In place of calculations or measurements, all entries below give a machine-learned model's estimate of what the named method would yield. Some random noise has been added.

ML-estimated HSE06 | Au at an interstitial site trapped by a dopant-vacancy complex of composition AsV in germanium | incremental binding energy (separate cluster and interstitial minus the combined complex, all neutral) | 4.62 eV
For one Nb atom in an interstitial position attached to a vacancy whose nearest neighbours include four Sb in Si (Fd-3m), we find the ML-estimated HSE06 interstitial binding energy (relative to the existing neutral cluster and a distant neutral interstitial, positive if bound) to be about 1.3 eV.
Entry for a single S atom replacing Ge with H at an interstitial site as its nearest neighbour in Ge (Fd-3m): ML-estimated HSE06 neutral-pair binding energy (positive when the pair is more stable than its separate neutral parts) = 1.89 eV.
ML-estimated HSE06 association energy (energy released on pairing, with all species neutral) for the nearest-neighbour configuration of one Sc atom in an interstitial position and Re on the Ge sublattice in SiGe, ordered as zinc blende (the real alloy is random): about 2.2 eV.
Q: What is the ML-estimated HSE06 attachment energy (one extra neutral interstitial joining a neutral cluster, positive if bound) for F at an interstitial site trapped by the vacancy-centred AsV cluster in Si? A: 2.51 eV.
The ML-estimated HSE06 value of the pair dissociation energy (energy needed to split the neutral pair into isolated neutral defects) for a defect pair in SiGe, ordered as zinc blende (the real alloy is random) with Br substituting for Ge next to the F_i defect is about 2.3 eV.
In ML-estimated HSE06, the incremental interstitial binding energy associated with an interstitial Zn atom trapped by a complex of one vacancy and four S on adjoining lattice sites in germanium (remark: all defects neutral) is 1.7 eV.
Within ML-estimated HSE06, the defect-pair binding energy for the Ca-on-Ge substitution paired with Cu on the Si sublattice at nearest-neighbour distance in SiGe, ordered as zinc blende (the real alloy is random) (remark: all defects neutral) comes to 2.10 eV.
The interstitial detachment energy (cost of moving the added interstitial far from the cluster, all species neutral) obtained with ML-estimated HSE06 for the Au_i defect held at a cluster of three Sb substituted next to a vacancy in germanium is about 3.3 eV.
Within the ML-estimated HSE06 approximation, the interstitial detachment energy (cost of moving the added interstitial far from the cluster, all species neutral) for Ge containing the Ag interstitial attached to a cluster of one Si substituted next to a vacancy takes the value 4.43 eV.
For a pair of adjacent defects in SiGe, ordered as zinc blende (the real alloy is random) comprising S at an interstitial site and Re at a site normally held by Si, the ML-estimated HSE06 binding energy (cost of moving the two defects far apart, all species neutral) is 1.28 eV.
Entry for the nearest-neighbour pair of Be occupying one Ge site and the Li-on-Ge substitution in Ge: ML-estimated HSE06 pair binding energy (neutral charge states, negative if unbound) = 0.9 eV.
If you need the binding energy (drop in energy from two distant neutral defects to one neutral pair) for a pair of adjacent defects in Si comprising one Li atom in an interstitial position and a single Au atom replacing Si, ML-estimated HSE06 gives 1.42 eV.
The ML-estimated HSE06 neutral-state binding energy for an extra Sc atom between lattice sites next to Nb at a site normally held by Si in Si is 1.62 eV.
If ML-estimated HSE06 is used for O at an interstitial site adjacent to the Ta_i defect in SiGe, ordered as zinc blende (the real alloy is random), the resulting neutral-pair binding energy is 0.3 eV.
For an interstitial Zr atom and a substitutional Al atom side by side in germanium, ML-estimated HSE06 gives the neutral-pair binding energy (positive when the pair is more stable than its separate neutral parts) as 1.28 eV.
